Surrogate-model predictions

P42/mnm CoGa3(001) on top of P63/mmc Na3As(0001)
functional: ML-r²SCAN+rVV10
remark: this method failed a lab check: work of separation
work of separation (WoS): 1.16 J/m^2

Pm-3n V3Sn(110) on top of Fm-3m NaCl(110)
functional: ML-r²SCAN+rVV10
remark: this method failed a lab check: work of separation
work of separation (WoS): 0.94 J/m^2

Pm-3m TmMg(110) on Pnma Sr2Si(100)
functional: ML-r²SCAN+rVV10
remark: this method failed a lab check: work of separation
work of separation (WoS): 1.15 J/m^2

Fm-3m Ag(110) on top of Fm-3m K2Se(110)
functional: ML-r²SCAN+rVV10
remark: this method failed a lab check: work of separation
work of separation (WoS): 0.68 J/m^2